Properties predicted by machine learning for possibly hypothetical materials:

Calculations on a SrRuO₃(010) [Pnma]/ThOS(001) [P4/nmm] stack with ML-r2SCAN+rVV10 with HSE06 band edges (remark: this method failed a lab check) yield an electron Schottky barrier of 0.05 eV.
With ML-r2SCAN+rVV10 with HSE06 band edges, we obtain for a Zr₃AlN(010) [Cmcm]/V₂O₅(001) [P2₁/m] stack (remark: this method failed a lab check) an electron Schottky barrier of 0.17 eV.
Calculations on a V₂GaC(0001) [P6₃/mmc]/CaMgC₂O₆(213̄4) [R3̄] stack with ML-r2SCAN+rVV10 with HSE06 band edges (remark: this method failed a lab check) yield an electron Schottky barrier of 2.16 eV.
With ML-r2SCAN+rVV10 with HSE06 band edges, we obtain for a Cu(111) [Fm3̄m]/TlInTe₂(100) [I4/mcm] stack (remark: this method failed a lab check) an electron Schottky barrier of 0.03 eV.
Calculations on Cmcm HfSi2(010) on Pn-3m SiGe2As4(100), fit 3 with ML-r2SCAN+rVV10 with HSE06 band edges (remark: this method failed a lab check) yield an electron Schottky barrier of 0.53 eV.
With ML-r2SCAN+rVV10 with HSE06 band edges, we obtain for a VN(100) [Fm3̄m]/Si₂CN₄(100) [Aea2] stack (remark: this method failed a lab check) an electron Schottky barrier of 3.34 eV.
Calculations on I41md NbP(001) on Pm-3m K3AuO(110) with ML-r2SCAN+rVV10 with HSE06 band edges (remark: this method failed a lab check) yield an electron Schottky barrier of 0.17 eV.
With ML-r2SCAN+rVV10 with HSE06 band edges, we obtain for a PdCoO₂(011̄2) [R3̄m]/Ba₅Nb₄O₁₅(0001) [P3̄m1] stack (remark: this method failed a lab check) an electron Schottky barrier of 1.38 eV.